Estimates, from a fitted model

# ML-estimated bandgap [eV]; ML-estimated atomic volume Ω [Å³]; ML-estimated melting point [K]
Ru₀.₉₅Ce₀.₀₅S₁.₉, 1.31, 15.00, 1876
Eu₃S₄Cl (Cmcm, no. 63), 1.72, 23.2, 1701
YCsS₂, 3.89, 28.8, 1880
Rb2Sm4Cu4S9, 1.87, 22.4, 1392
RuCs₄S₄, 1.37, 35.2, 982
Ta₂Rb₃Te₁₁As, 0.82, 35.0, 892
Rb₂SiSe₃ (C2/m, no. 12), 2.73, 33.4, 904
KH₀.₀₃Na₀.₉₇EuNbO₅, 3.31, 14.73, 1596